Calculated results with some random noise added

diamond cubic Si [Fd-3m], Au on Si's site next to Ge on Si's site / approximate DFT-HSE06 / association energy for neutral pair from neutral constituents (> 0 is attractive): 0.04 eV
corundum alumina, diffusion of oxygen-site carbon via oxygen vacancies, charge state 0 / approximate DFT-r2SCAN / E<sub>m</sub> (3D): 2.79 eV
monoclinic HfO2 [P21/c], Ba on Hf's site next to Si on Hf's site / approximate DFT-HSE06 (remark: the host may rearrange around Ba_Hf–Si_Hf(0); the host may rearrange around Ba_Hf(0)) / association energy for Ba<sub>Hf</sub><sup>×</sup> + Si<sub>Hf</sub><sup>×</sup> -> (Ba<sub>Hf</sub>–Si<sub>Hf</sub>)<sup>×</sup> (> 0 is attractive): 1.98 eV
germanium (Ge), Bi<sub>Ge</sub>–V<sub>Ge</sub> / approximate DFT-HSE06 / (2−/3−) triple acceptor level above the valence band: -0.3 eV
gallium antimonide (GaSb), migration of the nitrogen interstitial, charge state 0, unpaired electrons: 1 / approximate DFT-HSE06 (remark: The search reached its limit of time before it had tried every likely hop, so a lower path is likelier than usual; The final single points moved r2SCAN's barrier by +0.23 eV, so it depends on the k-points, or on which electronic state a run finds) / E<sub>m</sub> (3D): 0.67 eV
aluminum nitride (AlN), Li<sub>Al</sub>–O<sub>N</sub> / approximate DFT-HSE06 / (0/−) acceptor level above the valence band: 1.14 eV
HZO (HfZrO<sub>4</sub>) [Pc, #7], F<sub>O</sub>–H<sub>i</sub>, ordered alloy structure / approximate DFT-HSE06 / (0/2−) transition level above the valence band: 5.21 eV
α-quartz silica [P3<sub>2</sub>21, #154], C<sub>Si</sub>–F<sub>O</sub> / approximate DFT-HSE06 / association energy for E<sub>F</sub> at the VBM (> 0 is attractive): 1.4 eV
4H-silicon carbide [P6<sub>3</sub>mc, #186], Ti<sub>Si</sub>–V<sub>C</sub> / approximate DFT-HSE06 / association energy for Ti<sub>Si</sub><sup>×</sup> + V<sub>C</sub><sup>••</sup> -> (Ti<sub>Si</sub>–V<sub>C</sub>)<sup>••</sup> (> 0 is attractive): 0.58 eV
monoclinic zirconia, Ga<sub>Zr</sub>–Ti<sub>Zr</sub> / approximate DFT-HSE06 / (−/2−) double acceptor level above the valence band: 3.9 eV
hexagonal lanthanum oxide, Al<sub>La</sub>–H<sub>i</sub> / approximate DFT-HSE06 / association energy for Fermi level at the host's own trapped hole's level (> 0 is attractive): 0.05 eV
gallium nitride (GaN), B<sub>Ga</sub>–Li<sub>Ga</sub> / approximate DFT-HSE06 (remark: the host may rearrange around B_Ga–Li_Ga(+2)) / association energy for B<sub>Ga</sub><sup>•</sup> + Li<sub>Ga</sub><sup>•</sup> -> (B<sub>Ga</sub>–Li<sub>Ga</sub>)<sup>••</sup> (> 0 is attractive): 1.02 eV
2H-WSe2 [P63/mmc], Re on W's site next to a vacancy of Se / approximate DFT-HSE06 (remark: the donor level of Re_W is probably too deep) / association energy for Re<sub>W</sub><sup>×</sup> + V<sub>Se</sub>′ -> (Re<sub>W</sub>–V<sub>Se</sub>)′ (> 0 is attractive): 1.11 eV
alpha-quartz germanium dioxide, F<sub>O</sub>–V<sub>Ge</sub> / approximate DFT-HSE06 (remark: F_O–v_Ge(+1) can rearrange into a lower defect; F_O–v_Ge can rearrange into a lower defect) / (+/0) donor level above the valence band: 2.77 eV
orthorhombic yttrium fluoride, migration of the palladium interstitial, charge state +2, unpaired electrons: 2 / approximate DFT-HSE06 (remark: If the spin changes on the way, to 0 unpaired electrons, the barrier in HSE06 could be as low as 1.63 eV) / migration energy along [0 1 0]: 1.1 eV
h-boron nitride [P6<sub>3</sub>/mmc, #194], B<sub>N</sub>–C<sub>N</sub> / approximate DFT-HSE06 / association energy for E<sub>F</sub> at midgap (> 0 is attractive): 0.66 eV